bilayer WOsS4 / ML-r²SCAN+rVV10 (remark: this method failed a lab check) / work of separation 0.349 J/m²
bilayer CrPSe4 / ML-r²SCAN+rVV10 (remark: this method failed a lab check) / work of separation 0.266 J/m²
bilayer TaIrTe4 / ML-r²SCAN+rVV10 (remark: this method failed a lab check) / work of separation 0.353 J/m²
bilayer CdCl2 / ML-r²SCAN+rVV10 (remark: this method failed a lab check) / work of separation 0.181 J/m²
bilayer CrSbS4 / ML-r²SCAN+rVV10 (remark: this method failed a lab check) / work of separation 0.272 J/m²
bilayer MgThI6 / ML-r²SCAN+rVV10 (remark: this method failed a lab check) / work of separation 0.224 J/m²
bilayer Zn2Ga2S5 / ML-r²SCAN+rVV10 (remark: this method failed a lab check) / work of separation 0.379 J/m²
bilayer ZrTe2 / ML-r²SCAN+rVV10 (remark: this method failed a lab check) / work of separation 0.323 J/m²
bilayer CrBr2 / ML-r²SCAN+rVV10 (remark: this method failed a lab check) / work of separation 0.207 J/m²
bilayer VO(OH)2 / ML-r²SCAN+rVV10 (remark: this method failed a lab check) / work of separation 0.933 J/m²
bilayer YCl3 / ML-r²SCAN+rVV10 (remark: this method failed a lab check) / work of separation 0.149 J/m²
bilayer SnAs4O12 / ML-r²SCAN+rVV10 (remark: this method failed a lab check) / work of separation 0.421 J/m²
bilayer CuC2PH2I / ML-r²SCAN+rVV10 (remark: this method failed a lab check) / work of separation 0.236 J/m²
bilayer NaAuI4 / ML-r²SCAN+rVV10 (remark: this method failed a lab check) / work of separation 0.240 J/m²
bilayer Cu2As4Se3Cl2 / ML-r²SCAN+rVV10 (remark: this method failed a lab check) / work of separation 0.334 J/m²
bilayer ZnCdAsBr / ML-r²SCAN+rVV10 (remark: this method failed a lab check) / work of separation 0.308 J/m²
bilayer VSn2Te3 / ML-r²SCAN+rVV10 (remark: this method failed a lab check) / work of separation 0.363 J/m²
bilayer Ag2WS4 / ML-r²SCAN+rVV10 (remark: this method failed a lab check) / work of separation 0.232 J/m²
bilayer NbNSe / ML-r²SCAN+rVV10 (remark: this method failed a lab check) / work of separation 0.331 J/m²
bilayer TaCoTe4 / ML-r²SCAN+rVV10 (remark: this method failed a lab check) / work of separation 0.357 J/m²
bilayer ZnAsS3 / ML-r²SCAN+rVV10 (remark: this method failed a lab check) / work of separation 0.268 J/m²
bilayer GeLu2Se4 / ML-r²SCAN+rVV10 (remark: this method failed a lab check) / work of separation 0.310 J/m²
bilayer MgCu3Br2(OH)6 / ML-r²SCAN+rVV10 (remark: this method failed a lab check) / work of separation 0.684 J/m²
bilayer CuC2S2O6F6 / ML-r²SCAN+rVV10 (remark: this method failed a lab check) / work of separation 0.162 J/m²